Estimates for ideal, clean interfaces

Formula & Method & Work of separation W$_{sep}$ [J m-2] \\
\hline
film of TiSi(110) on YAg(100) & surrogate r²SCAN+rVV10 & 2.9 \\